Throughout this document, values are a machine-learned model's estimates of what the named functional would produce, not calculations or measurements. Some random noise has been added.

Turning to the Al3Sc (111)/Ti-terminated TiB2 (0001) interface with N impurities at 9.7e14 cm⁻² (remark: not checked against measurements), the ML-DFT (r2SCAN) work of separation after relaxation amounts to 3.3 J/m^2.
ML-hybrid DFT (HSE06) puts the binding energy (energy released on pairing) for neutral pair from neutral constituents for the N-Al pair (N_i–Al_Si) in zinc blende SiGe (ordered alloy phase) at 1.16 eV.
Note that the ML-DFT (r2SCAN) interface segregation energy for a single Co interstitial where ErSi meets Ge (100) (remark: an idealized interface) is -2.0 eV.
The binding energy Eb for neutral defects (energy cost of separating the pair) for the (Br_O + Sb_O) complex in quartz (silicon dioxide) (P3_221), according to ML-hybrid DFT (HSE06), is 3.03 eV.
Note that the ML-DFT (r2SCAN) relaxed work of adhesion for Pd (111) on polar orthorhombic hafnia-type HfO2 (210) with B at a coverage of 1/3 ML between them (remark: not checked against measurements) is 1.3 J/m^2.
This section concerns a complex of C at an interstitial site and a vanadium atom occupying a Hf lattice site in zircon-type HfSiO4, whose E_bind (neutral defects, positive if bound) in ML-hybrid DFT (HSE06) is 5.0 eV.
[ML-hybrid DFT (HSE06)] The interstitial binding energy (relative to the existing neutral cluster and a distant neutral interstitial, positive if bound) for the Nb_i defect trapped by the BV complex in diamond-cubic Ge (Fd-3m) is 3.93 eV.
The predicted binding energy of the complex (positive if bound) for neutral defects for Pd on Ge's site next to W on Ge's site in diamond-cubic Ge (Fd-3m), using ML-hybrid DFT (HSE06), is 0.88 eV.
Here the total binding energy for a complex of one vacancy and one C and three S on adjoining lattice sites in Si (remark: all defects neutral) is given by ML-hybrid DFT (HSE06) as 9.39 eV.
Estimated segregation energy per atom (most stable interface position minus a position inside the semiconductor) for a substitutional Bi atom at the plane of contact between Er3Si5 (AlB2 type with ordered vacancies) and Ge (100) (remark: an idealized interface) (ML-DFT (r2SCAN)): -1.7 eV.
